Machine-learning estimates, not calculations

Crystal & Space group & System & Theory & Remark & Result \\
\hline
zinc-blende InP & - & P on In's site next to interstitial Co & surrogate HSE06 & shallow levels aren't counted & transition level above valence band (+2/+1) 0.47 eV \\
wurtzite GaN & P63mc & Al_Ga-Fe_i pair & ML-HSE06 & - & binding energy associated with Al_Ga(0) + Fe_i(+2) → Al_Ga–Fe_i(+2) 0.04 eV \\
4H-SiC & P63mc & nearest-neighbour configuration of Al on the Si sublattice and the K interstitial & ML-predicted HSE06 & - & energy lowering upon pairing, Al_Si(-1) + K_i(+1) → Al_Si–K_i(0) 0.66 eV \\
MgO & Fm-3m & interstitial Pt atoms with charge 0, rock-salt & surrogate r2SCAN & - & kinetic barrier to long-range diffusion 0.88 eV \\
zinc-blende CdTe & F-43m & nearest-neighbor pair of a V_Te vacancy and an Y atom occupying a Cd site & ML-HSE06 & - & binding energy (positive if they attract) (between neutral defects) 0.38 eV \\
HfZrO4 & Pc & Be_Hf-Mg_Hf complex, an ordered alloy & ML-predicted HSE06 & - & charge-conserving binding energy for Be_Hf(0) + Mg_Hf(0) → Be_Hf–Mg_Hf(0) 1.99 eV \\
zinc-blende GaAs & - & Be_Ga substitution paired with a H interstitial & estimated HSE06 & - & Fermi-level-dependent binding energy at the valence band's top 0.74 eV \\
zircon, ZrSiO4 & - & interstitial Zn atom in charge state +2 & ML-predicted HSE06 & - & energy barrier for diffusion (excluding formation) 0.08 eV \\